Learned estimates of DFT results for known or invented materials (not simulated directly):

* SnCr2SeO8(061) slab (space group Cmmm, orthorhombic), from the bulk band edges: ML-HSE06 ionization potential 7.64 eV